Estimates, from a fitted model

For each compound: ML-estimated refractive index; ML-estimated Debye temperature [kelvin]; ML-estimated temperature of fusion [kelvin]; ML-estimated energy gap [eV]
Fe0.7Mg0.08Ni0.12Mn0.1O2H2 is 1.8 474 855 2.9
Mn0.98Fe0.01Sn0.97Sc0.0392Cr0.0008B2O6 is 1.8 571 1549 3.4
K3TiF6 [P21/c] is 1.4 319 1062 2.8
Ba0.95Ca0.05N2 is 2.4 274 1233 1.2
RbCuFeF6 is 1.5 295 1040 3.2
Fe0.975Mn0.018Sr0.005Ba0.002CO3 is 1.8 503 1217 3.4
Sm2MoO6 is 2.1 376 1891 3.3
Sr2NbCoSi2O10 is 1.8 459 1722 2.8